Surrogate-model predictions for possibly hypothetical materials:

Formula	Symmetry	Theory	Remark	Result
RhSi(110) covered by In(101)	-	ML-r2SCAN+rVV10	this method failed a lab check	ideal work of separation 1.65 J/m²
AlN(10-10)–Ru2Si interface	-	ML-r2SCAN with HSE06 band edges	this method failed a lab check	n-type Schottky barrier 2.74 eV
AgTi5	No. 189	ML-r2SCAN	-	estimated band gap 0.00 eV
amorphous Si7As38Te29Se26	-	ML-r2SCAN+D3	a learned potential made the glass	estimated band gap excluding tail states 1.35 eV
single-layer SnSe2 on a Ta2Se electrode	-	ML-r2SCAN+rVV10	-	work of adhesion W_adh for rigid separation 0.45 J/m²
In2Sn3B2	No. 1	ML-r2SCAN	-	E_form 0.08 eV atom⁻¹
Li on c-BN(110)	-	ML-r2SCAN	-	interface energy E_int 2.46 J/m²
Ca4Sb2Se	No. 166	ML-r2SCAN	-	E_form -1.45 eV atom⁻¹